Output of a DFT surrogate for materials that may not exist (not simulated directly)

Calculations on PbTl2TeCl2 [Fm-3m] with ML-r²SCAN+rVV10 yield an E_CB2 − E_CB1 of 0.55 eV.
With ML-r2SCAN, we obtain for Li2HfS3 [C2/m] an E_CB2 − E_CB1 of 0.43 eV.
Calculations on Ta2Y3Sr2N3O19 [P21/c] with ML-r2SCAN yield an E_CB2 − E_CB1 of 0.00 eV.
Calculations on Cu4AlNb7Y4O32 [Pm] with ML-r2SCAN yield an E_CB2 − E_CB1 of 0.09 eV.
With ML-r²SCAN+rVV10, we obtain for ThAgRbTe3 [Cmcm] an E_CB2 − E_CB1 of 0.08 eV.
Calculations on BiMgIO6 [P-31c] with ML-r2SCAN yield an E_CB2 − E_CB1 of 0.60 eV.
With ML-r2SCAN, we obtain for LuFr3F6 [I4/m] an E_CB2 − E_CB1 of 1.83 eV.
With ML-r²SCAN+rVV10, we obtain for CuInIBr3 [P1] an E_CB2 − E_CB1 of 1.95 eV.
Calculations on ScSrSi4N7 [R3] with ML-r2SCAN yield an E_CB2 − E_CB1 of 0.12 eV.
Calculations on Er2SnS5 [P4/mmm] with ML-r2SCAN yield an E_CB2 − E_CB1 of 1.70 eV.
With ML-r²SCAN+rVV10, we obtain for Bi2TeS2 [R3m] an E_CB2 − E_CB1 of 0.74 eV.
Calculations on NbTaNa2O6 [R3] with ML-r2SCAN yield an E_CB2 − E_CB1 of 0.02 eV.
With ML-r2SCAN, we obtain for BaNd2Ti3O10 [Cmcm] an E_CB2 − E_CB1 of 0.18 eV.
Calculations on WMgSe3O12 [P2] with ML-r2SCAN yield an E_CB2 − E_CB1 of 0.08 eV.
With ML-r2SCAN, we obtain for Cs2PdP2O4Cl2 [P-1] an E_CB2 − E_CB1 of 1.07 eV.
With ML-r2SCAN, we obtain for ScGeAsO6 [P312] an E_CB2 − E_CB1 of 0.93 eV.
With ML-r²SCAN+rVV10, we obtain for NbBr5H12OCl3 [I4mm] an E_CB2 − E_CB1 of 0.15 eV.
With ML-r2SCAN, we obtain for Al3Te3N [Pm] an E_CB2 − E_CB1 of 0.54 eV.
Calculations on InLiB4O8 [F-43m] with ML-r2SCAN yield an E_CB2 − E_CB1 of 1.50 eV.
Calculations on Rb6SeSO8F2 [P-1] with ML-r2SCAN yield an E_CB2 − E_CB1 of 1.24 eV.
Calculations on SbTeO3F [P21/c] with ML-r²SCAN+rVV10 yield an E_CB2 − E_CB1 of 0.03 eV.
Calculations on Al2TeO2 [I41md] with ML-r²SCAN+rVV10 yield an E_CB2 − E_CB1 of 0.64 eV.
Calculations on Ca4Sb2SiS11 [Cmc21] with ML-r²SCAN+rVV10 yield an E_CB2 − E_CB1 of 0.05 eV.
Calculations on CdCsAsO4 [P21/m] with ML-r2SCAN yield an E_CB2 − E_CB1 of 1.97 eV.
With ML-r²SCAN+rVV10, we obtain for Cs2P2Se6 [Immm] an E_CB2 − E_CB1 of 0.66 eV.
With ML-r2SCAN, we obtain for Zr8Y2O19 [P-4m2] an E_CB2 − E_CB1 of 0.44 eV.
With ML-r2SCAN, we obtain for AlCdIO6 [P-31c] an E_CB2 − E_CB1 of 1.01 eV.
With ML-r²SCAN+rVV10, we obtain for Ir2CdS4 [C2/m] an E_CB2 − E_CB1 of 0.46 eV.
With ML-r2SCAN, we obtain for YPaTi2O8 [R3m] an E_CB2 − E_CB1 of 0.05 eV.
With ML-r²SCAN+rVV10, we obtain for Bi2Sr2O2Te3 [C2/m] an E_CB2 − E_CB1 of 0.34 eV.
With ML-r2SCAN, we obtain for Ba6La2Ga4O15 [P2/c] an E_CB2 − E_CB1 of 0.27 eV.
With ML-r2SCAN, we obtain for Na3AgCl4 [Pmn21] an E_CB2 − E_CB1 of 1.36 eV.